Surrogate-model predictions

CrSi2-type TaGe$_{2}$ (0001) on palmierite-type Ba$_{3}$P$_{2}$O$_{8}$ (0001) | ML-r2SCAN+rVV10 (remark: this method failed a lab check: work of separation) | work per unit area to separate the interface into two free surfaces 0.7 J m⁻²
R-3m KLaS2(10-14) on Pm-3m TlCl(100) | ML-r2SCAN+rVV10 | work per unit area to separate the interface into two free surfaces 0.3 J m⁻²
R-3c GaF3(01-12) on C2/c Ta2O5(110) | ML-r2SCAN+rVV10 | work per unit area to separate the interface into two free surfaces 0.7 J m⁻²
cubic LaPb$_{3}$ (111) on cubic HfC (100) | ML-r2SCAN+rVV10 | work per unit area to separate the interface into two free surfaces 1.3 J m⁻²
MAX-phase Zr$_{2}$InN (10-10) on cubic Ag$_{2}$O (110) | ML-r2SCAN+rVV10 (remark: this method failed a lab check: work of separation) | work per unit area to separate the interface into two free surfaces 3.2 J m⁻²
tetragonal TiAl (101) on hexagonal Tc (10-11) | ML-r2SCAN+rVV10 | work per unit area to separate the interface into two free surfaces 5.3 J m⁻²
bct In (001) on trigonal BaMg$_{2}$Bi$_{2}$ (10-11) | ML-r2SCAN+rVV10 (remark: this method failed a lab check: work of separation) | work per unit area to separate the interface into two free surfaces 0.6 J m⁻²
cubic TiC (100) on cubic GaP (110) | ML-r2SCAN+rVV10 (remark: this method failed a lab check: work of separation) | work per unit area to separate the interface into two free surfaces 1 J m⁻²